These calculated values have been blurred a little, so none is exact

Crystal  Space group  System  Functional  Remark  Result
α-Al2O3  R-3c  H at an interstitial site adjacent to the Zr-on-Al substitution  approximate HSE06  -  fixed-charge binding energy (q = -2) 0.74 eV
HfZrO4  Pc  nearest-neighbour pair of Y on the Hf sublattice and La occupying one Hf site, an ordered alloy  approximate HSE06  -  binding energy (positive if they attract) (La_Hf(0) + Y_Hf(0) → La_Hf–Y_Hf(0)) 0.73 eV
B3 AlAs  -  O_As substitutional defect and the Al monovacancy on neighbouring sites  approximate HSE06  v_Al can rearrange into a lower defect  binding energy for O_As(+1) + v_Al(-3) → O_As–v_Al(-2) 2.5 eV
wurtzite AlN  P63mc  vacancy on the Al sublattice adjacent to substitutional Y on the Al site  approximate HSE06  Y_Al–v_Al can rearrange into a lower defect; v_Al can rearrange into a lower defect  pair binding energy at total charge -3 0.9 eV
4H-SiC  -  extra F atom between lattice sites in the first coordination shell of S occupying one C site  approximate HSE06  -  binding energy (positive if they attract) (between neutral defects) 4.04 eV
m-HfO2  -  Lu on Hf's site next to Ti on Hf's site  approximate HSE06  -  binding energy of the pair in charge state 0 0.6 eV
α-quartz SiO2  -  Mg_Si-Na_i pair  approximate HSE06  -  binding energy when E_F lies at mid-gap 2.38 eV
hafnon (HfSiO4)  -  N in place of one O atom next to Ti in place of one Hf atom  approximate HSE06  -  binding energy (positive if they attract) (N_O(+3) + Ti_Hf(0) → N_O–Ti_Hf(+3)) 1.57 eV
zinc-blende BAs  -  first-neighbour pair formed by a single C atom replacing As and the As monovacancy  approximate HSE06  C_As–v_As(-1) can rearrange into a lower defect; v_As(0) can rearrange into a lower defect  binding energy of the complex formed via C_As(-1) + v_As(0) → C_As–v_As(-1) 0.62 eV
wurtzite GaN  -  fluorine atom occupying a nitrogen site paired with a hydrogen atom at an interstitial site  approximate HSE06  -  binding energy (positive if they attract) (F_N(+2) + H_i(+1) → F_N–H_i(+3)) -0.68 eV
β-Ga2O3  C2/m  N on O's site next to interstitial Li  approximate HSE06  -  energy lowering upon pairing, N_O(-1) + Li_i(+1) → N_O–Li_i(0) 0.56 eV
2H-WSe2  P63/mmc  nearest-neighbor pair of the tungsten vacancy and a vacancy on the selenium site  approximate HSE06  -  neutral-state association energy 2.35 eV
bixbyite In2O3  -  C on O's site next to Zr on In's site  approximate HSE06  the host may rearrange around C_O–Zr_In(+5); C_O–Zr_In(+5) may not be converged; the host may rearrange around C_O(+4)  binding energy of the pair in charge state +5 -1.87 eV
monoclinic ZrO2  -  nearest-neighbor pair of strontium substituting for zirconium and gallium replacing a zirconium atom  approximate HSE06  -  binding energy (positive if they attract) (Fermi level at the conduction band's bottom) -0.07 eV
hexagonal BN  -  nearest-neighbour configuration of the V_B defect and C on the N sublattice  approximate HSE06  C_N–v_B(+1) can rearrange into a lower defect; C_N–v_B can rearrange into a lower defect; v_B can rearrange into a lower defect  fixed-charge binding energy (q = +1) 5.56 eV
zinc-blende ZnS  F-43m  one Cl atom in place of a host S atom adjacent to Ag occupying one Zn site  approximate HSE06  -  neutral binding energy 3.39 eV
rutile GeO2  P42/mnm  1NN complex of Ga on the Ge sublattice with one H atom in an interstitial position  approximate HSE06  -  binding energy evaluated at the valence band's top 0.36 eV
rock-salt MgO  -  1NN complex of Na on the Mg sublattice with the O monovacancy  approximate HSE06  -  E_B (neutral) 3.91 eV
zinc-blende GaAs  -  1NN complex of a single Be atom replacing Ga with Si occupying one As site  approximate HSE06  -  energy gain upon Be_Ga(-1) + Si_As(-1) + h⁺ → Be_Ga–Si_As(-1) -0.31 eV
diamond  -  Mg occupying one C site and a single Mg atom replacing C side by side  approximate HSE06  -  binding energy of the complex formed via Mg_C(-1) + Mg_C(-1) → Mg_C–Mg_C(-2) 4.59 eV
diamond cubic Si  Fd-3m  Sn substituting for Si beside Se replacing a Si atom  approximate HSE06  -  binding energy for Se_Si(+2) + Sn_Si(0) → Se_Si–Sn_Si(+2) 0.23 eV
wurtzite ZnO  -  one Na atom in place of a host Zn atom and the V_O defect on neighbouring sites  approximate HSE06  a level of Na_Zn may be missing  binding energy for Na_Zn(-1) + v_O(0) → Na_Zn–v_O(-1) -0.13 eV
bixbyite Y2O3  -  Zr_Y-H_i pair  approximate HSE06  -  binding energy (Fermi level at the conduction band's bottom) 0.2 eV